Estimated by a model fitted to DFT

ML-estimated HSE06 gives the As_O-Sc_Hf pair in monoclinic HfO2 in P21/c a binding energy for As_O(+1) + Sc_Hf(-1) → As_O–Sc_Hf(0) of 0.64 eV.
ML-predicted r2SCAN predicts that the interstitial Ti atom with charge 0 in ZrO2 (monoclinic) has an energy barrier for diffusion (excluding formation) of 2.58 eV.
ML-r2SCAN predicts that interstitial As atoms, q = +1 in rutile SnO2 has a migration enthalpy of 0.82 eV.
estimated HSE06 gives F on the O sublattice with Mn at an interstitial site as its nearest neighbour in alpha-quartz GeO2 (remark: shallow levels aren't counted) a transition level above valence band (+2/+1) of 2.34 eV.
ML-predicted HSE06 predicts that the Fe_Si-V_Si pair in silicon has a reaction energy gain for Fe_Si(0) + v_Si(-1) → Fe_Si–v_Si(-1) of 1.98 eV.
ML-predicted HSE06 predicts that the Bi_C-Mg_C pair in diamond (remark: shallow levels aren't counted) has a ε(+1/0) referenced to the valence band edge of 2.99 eV.
ML-predicted HSE06 predicts that a carbon atom occupying a phosphorus site beside arsenic replacing an indium atom in zinc-blende InP (remark: shallow levels aren't counted) has a ε(+1/0) measured down from the conduction band edge of 0.37 eV.
surrogate HSE06 gives the Ga_O-Ti_In pair in bixbyite In2O3 a charge-neutral pair binding energy of 1.41 eV.
estimated r2SCAN gives Si_Te + V_Te complex with charge -2 in CdTe (zinc-blende) a migration enthalpy of 1.91 eV.
ML-estimated HSE06 gives the P-on-O substitution paired with the F-on-O substitution at nearest-neighbour distance in wurtzite ZnO (remark: shallow levels aren't counted) a position of the +2/+1 level above the VBM of 0.63 eV.
ML-estimated HSE06 gives one B atom in place of a host N atom adjacent to Br on the N sublattice in bulk hexagonal BN (remark: shallow levels aren't counted) a location of ε(+2/+1) above the valence band edge of 1.49 eV.
surrogate HSE06 predicts that a complex of As replacing an Al atom and a V_O vacancy in alpha-Al2O3 in R-3c (remark: shallow levels aren't counted) has a ε(-2/-3) measured down from the conduction band edge of 0.63 eV.
ML-estimated HSE06 predicts that gallium in place of one titanium atom next to an extra, interstitial iron atom in rutile TiO2 has a fixed-charge binding energy (q = 0) of 0.26 eV.
ML-estimated HSE06 gives the Al_Ga-Fe_Ga pair in β-Ga2O3 a binding energy for all-neutral constituents of 0 eV.
estimated HSE06 predicts that the Te_N substitutional defect immediately neighbouring one Al atom in place of a host Si atom in β-Si3N4 (remark: shallow levels aren't counted) has a ε(+1/0) above the valence band maximum of 1.15 eV.
surrogate HSE06 predicts that a nearest-neighbor pair of a K_i interstitial and As replacing a Ge atom in diamond-cubic Ge in Fd-3m has a binding energy (positive if they attract) (As_Ge(+1) + K_i(+1) + 2 e⁻ → As_Ge–K_i(0)) of 0.11 eV.